Estimates for ideal, clean interfaces

ML-predicted r2SCAN+rVV10 predicts that a LaSF(101)/SrCN$_{2}$(01-12) stack has an interface separation energy of 0.97 J/m².
ML-predicted r2SCAN+rVV10 predicts that the Be(0001)–Pd$_{2}$Si(0001) interface (remark: this method has passed no lab check, and failed one on pairs that react) has a work of interfacial separation per unit area of 2.91 J/m².
ML-predicted r2SCAN+rVV10 gives a NiTe$_{2}$(0001)/ZnSe(111)A stack (remark: this method failed a lab check: work of separation) an interface separation energy of 0.47 J/m².
ML-predicted r2SCAN+rVV10 gives the Au(001)–ZnF$_{2}$(100) interface (remark: this method has passed no lab check, and failed one on pairs that react) a work of interfacial separation per unit area of 0.42 J/m².
ML-predicted r2SCAN+rVV10 predicts that a Na(110)/orthorhombic BaTiO$_{3}$(100) stack (remark: this method failed a lab check: work of separation) has an interface separation energy of 1.27 J/m².
ML-predicted r2SCAN+rVV10 predicts that a ZnGa$_{2}$O$_{4}$(110)/BAs(110) stack has an interface separation energy of 1.97 J/m².
ML-predicted r2SCAN+rVV10 predicts that Fm-3m HoTe(100) on P6/mmm MgB2(10-11) has an interface separation energy of 1.3 J/m².
ML-predicted r2SCAN+rVV10 gives a Mo$_{5}$Si$_{3}$(110)/CuAlTe$_{2}$(110) stack (remark: this method failed a lab check: work of separation) an interface separation energy of 2.22 J/m².
ML-predicted r2SCAN+rVV10 gives I4/mcm Ta2B(001) on C2/m Y2Si2O7(110) (remark: this method failed a lab check: work of separation) an interface separation energy of 1.49 J/m².
ML-predicted r2SCAN+rVV10 gives a tetragonal BaTiO$_{3}$(100)/Li$_{2}$AgSb(110) stack an interface separation energy of 1.4 J/m².
ML-predicted r2SCAN+rVV10 gives P4/mmm CuAu(001) on Pm-3m HfIr3(111) an interface separation energy of 4.15 J/m².
ML-predicted r2SCAN+rVV10 predicts that a CdGeAs$_{2}$(100)/NaRhO$_{2}$(0001) stack has an interface separation energy of 0.87 J/m².
ML-predicted r2SCAN+rVV10 predicts that a Pd$_{3}$Sn(100)/V$_{8}$N(100) stack has an interface separation energy of 4.75 J/m².
ML-predicted r2SCAN+rVV10 gives a ZrTe$_{2}$(0001)/PtSi(101) stack an interface separation energy of 0.8 J/m².
ML-predicted r2SCAN+rVV10 gives a NbP(001)/SrZnF$_{4}$(001) stack (remark: this method failed a lab check: work of separation) an interface separation energy of 1.39 J/m².
ML-predicted r2SCAN+rVV10 predicts that Pnma Ba3GeO(010) on Pnma Cs2S(100) has an interface separation energy of 0.62 J/m².
ML-predicted r2SCAN+rVV10 predicts that a HfC(100)/Ta(110) stack has an interface separation energy of 3.65 J/m².
ML-predicted r2SCAN+rVV10 predicts that a Hf$_{3}$Al$_{3}$C$_{5}$(0001)/LaPt$_{2}$(111) stack has an interface separation energy of 3.57 J/m².
ML-predicted r2SCAN+rVV10 predicts that Pnma PtSi(101) on P63/mmc PdTe(0001) has an interface separation energy of 2.48 J/m².
ML-predicted r2SCAN+rVV10 gives a Pd$_{3}$Sn(100)/LiI(100) stack (remark: this method failed a lab check: work of separation) an interface separation energy of 1.04 J/m².
ML-predicted r2SCAN+rVV10 gives a BeS(110)/Ca$_{3}$SiO(100) stack an interface separation energy of 0.6 J/m².
ML-predicted r2SCAN+rVV10 predicts that Pmc21 AlGaN2(100) [wurtzite (11-20)] on Ibam SiSe2(010) has an interface separation energy of 0.41 J/m².
ML-predicted r2SCAN+rVV10 gives a PdCoO$_{2}$(0001)/β-W(110) stack an interface separation energy of 5.89 J/m².
ML-predicted r2SCAN+rVV10 predicts that a V$_{2}$C(110)/Ti(0001) stack has an interface separation energy of 5.07 J/m².
ML-predicted r2SCAN+rVV10 predicts that a Te(10-10)/NaI(100) stack has an interface separation energy of 0.21 J/m².
ML-predicted r2SCAN+rVV10 gives a PtO$_{2}$(010)/SrS(100) stack an interface separation energy of 1 J/m².
ML-predicted r2SCAN+rVV10 predicts that a Sn(100)/BaAg$_{2}$(011) stack has an interface separation energy of 1.12 J/m².
ML-predicted r2SCAN+rVV10 gives a SrCu$_{2}$O$_{2}$(100)/MgI$_{2}$(0001) stack an interface separation energy of 0.37 J/m².
ML-predicted r2SCAN+rVV10 predicts that a Ta$_{2}$B(101)/RbCl(100) stack (remark: this method failed a lab check: work of separation) has an interface separation energy of 0.67 J/m².
ML-predicted r2SCAN+rVV10 predicts that a Zr$_{2}$Se(110)/AuSn(10-11) stack has an interface separation energy of 2.68 J/m².
ML-predicted r2SCAN+rVV10 gives Fm-3m HoS(100) on I4/mmm Y2BiO2(101) an interface separation energy of 1.12 J/m².
ML-predicted r2SCAN+rVV10 predicts that a rhombohedral MoS$_{2}$(0001)/AgCoO$_{2}$(0001) stack has an interface separation energy of 1.07 J/m².